Approximate values: calculated results with some random noise added.

For the Sn_Si-V_Si associate in Si, the lowest energy found relative to the nearest pair (charge 0, 5.45 Å apart) at the approximate DFT (r2SCAN) level of theory is about 1.21 eV.
In approximate DFT (r2SCAN), the lowest energy found relative to the nearest pair (charge 0, 3.57 Å apart) associated with the Ca_Hf-V_O associate in monoclinic HfO₂ (#14) is about 0.8 eV.
The approximate DFT (r2SCAN) functional places the lowest energy found relative to the nearest pair (charge -2, 4.07 Å apart) for the N_O-Sc_Hf associate in o-HfO₂ (#29) at -0.1 eV.
Method: approximate DFT (r2SCAN); property: lowest energy found relative to the nearest pair (charge +1, 2.95 Å apart); structure: B on C's site next to O on C's site in C (Fd-3m); value: about 1.86 eV.
The lowest energy found relative to the nearest pair (charge 0, 3.62 Å apart) obtained with approximate DFT (r2SCAN) for the B_Si-F_O associate in alpha-quartz SiO₂ is about 2.34 eV.
Result for the Hf_Zr-V_O associate in monoclinic ZrO₂, approximate DFT (r2SCAN) level, lowest energy found relative to the nearest pair (charge +2, 4.31 Å apart): -0.08 eV.
With the approximate DFT (r2SCAN) functional, the lowest energy found relative to the nearest pair (charge +1, 3.85 Å apart) for the Bi_Si-Ge_Si associate in Si works out to about -0.07 eV.
The approximate DFT (r2SCAN) value of the lowest energy found relative to the nearest pair (charge +2, 5.45 Å apart) for S on P's site next to Te on P's site in zinc-blende GaP (F-43m) is about 0.1 eV.
Approximate DFT (r2SCAN) puts the lowest energy found relative to the nearest pair (charge +1, 4.34 Å apart) for N on O's site next to a vacancy of O in cubic Sc2O3 (Ia-3) at about 0.37 eV.
